Approximate values: calculated results with some random noise added.

Here the binding energy for neutral pair from neutral constituents (> 0 is attractive) for Br on Te's site next to a vacancy of Cd in zinc-blende CdTe (F-43m) is given by approximate HSE06 as 1.41 eV.
If approximate HSE06 is used for Zn on Al's site next to interstitial Cu in α-Al2O3 (R-3c) (remark: the host may rearrange around Zn_Al–Cu_i(-2); Zn_Al–Cu_i can rearrange into a lower defect), the resulting metastable (-/2-) level's depth below the conduction band minimum is about 0.6 eV.
The approximate r²SCAN value of the upper bound to the energy barrier for migration in three dimensions for interstitial Au (Au$_{\mathrm{i}}$) diffusion in rhombohedral yttrium oxyfluoride (R-3m, singly positive) is about 3.0 eV.
Question: For ZnO(0001) covered by IrSn (remark: this method failed its lab check), what is the Φ$_{Bp}$ in approximate r²SCAN with HSE06 band edges? Answer: about 2.15 eV.
Next is amorphous La0.8Y0.2O1.09N0.27 on InAs (remark: a learned potential made the glass; this method failed its lab check), where approximate r²SCAN with hybrid band edges puts the hole injection barrier at 0.72 eV.
For Te in place of Ge or Si at the interface of Ge on Si(110) (1.59×10¹⁴ per cm²), the approximate r²SCAN segregation energy relative to bulk silicon is -0.1 eV.
The value we adopt for the approximate HSE06 (+/-) level's depth below the conduction band minimum of the P vacancy (V$_{\mathrm{P}}$) in GaP (gallium phosphide) (remark: v_P can rearrange into a lower defect) is 1.54 eV.
We report the approximate r²SCAN E$_{mig}$ for 3D diffusion for S migration by the interstitial mechanism in GeO2 (P3121, α-quartz, charge +2) as about 1.0 eV.
Next is interstitial Fe (Fe$_{\mathrm{i}}$) diffusion in AlN (aluminum nitride) (net charge 0, unpaired electrons: 2) (remark: 2 of the search's elastic bands or relaxations gave no result, which could hide a lower path), where approximate r²SCAN puts the E$_{m}$ in the (0 0 1) plane at about 0.67 eV.
Modelling substitutional Ga on Si site 4 (1 Ti and 4 Si neighbors) in layer 2 of the a-Ti$_{0.50}$Si$_{0.50}$/Si interface (sample 15) with approximate r²SCAN (Ansatz, on VASP's structure), one finds that the change in electron barrier height (ΔΦ$_{B}$,n) is about 0.12 eV.
In approximate HSE06, the (2-/3-) level relative to the valence band maximum associated with a complex of the F interstitial and Li at the Ga position (F$_{\mathrm{i}}$–Li$_{\mathrm{Ga}}$) in GaN (gallium nitride) (remark: Li_Ga–F_i can rearrange into a lower defect) is 1.93 eV.
Within approximate r²SCAN, the lowest energy found at a separation of 4.33 Å relative to the nearest-neighbor pair (charge state +3) for a complex of the O vacancy and Hf at the Al position (V$_{\mathrm{O}}$–Hf$_{\mathrm{Al}}$) in alpha-alumina (R-3c) comes to -0.58 eV.
We consider a complex of a substitutional S dopant and a substitutional In dopant (S$_{\mathrm{Si}}$–In$_{\mathrm{Si}}$) in Si (silicon), for which the approximate HSE06 binding energy for E$_{F}$ at the VBM (> 0 is attractive) is about 1.78 eV.
